At the ML-r2SCAN meta-GGA level, Zr3In on AlGaSb2(001) shows a specific interface energy γ_i of 0.0 J/m².
At the ML-r2SCAN meta-GGA level, amorphous SiO2/HfO2 with an oxide layer of 50% V and 50% W, at 3.6×10¹⁴ cations/cm² (remark: a learned potential made the glass; this method failed a lab check; the HfO2 is largely crystalline) shows a V_th shift of -0.22 V.
At the ML-r2SCAN+rVV10 level, the (001) surface of Sr4Sb2O in I4/mmm shows an E_vac − E_VBM of 3.5 eV.
At the ML-r2SCAN meta-GGA level, CdCoON in Pca21 shows a hole effective mass m_p* of 2.0 m_0.
According to ML-r2SCAN+rVV10, a-Se69Ge17As14 (remark: a learned potential made the glass) has a density ρ of 4.2 g/cm^3.
According to ML-r2SCAN and r2SCAN+rVV10, PaH4C8O6 in P-1 has an ε(0) of 5.6.
According to ML-r2SCAN meta-GGA, MoIr5Pd4 in P4/mmm has a bulk modulus B_0 of 281 GPa.
At the ML-r2SCAN meta-GGA level, Na3LiAg4F8 in C2/m (remark: without LO-TO splitting) shows a highest phonon wavenumber at q = 0 (without LO–TO splitting) of 405 cm⁻¹.
According to ML-r2SCAN meta-GGA, La8Ga16Au7Br in Cmmm has a plasma energy ħω_p of 2.7 eV.
At the ML model of the study of a defect (r2SCAN+rVV10, against HSE06's band edges) level, interstitial H in BiSb3Te6 in R-3m (remark: further charges may be stable) shows an E_f(defect) at E_F = (E_V + E_C)/2 for the most favorable chemical potentials of 1.7 eV.
At the ML-r2SCAN meta-GGA level, ZrNi2Ga on Si(110), with Sc segregation shows a specific interface energy γ_i of -0.3 J/m².
According to ML-r2SCAN with HSE06 band edges, Sr-site Y in Sr3Ti2O7 in Cmc21 (in the growth that favours it most) (remark: further charges may be stable) has a formation energy with the Fermi level at midgap of -1.8 eV.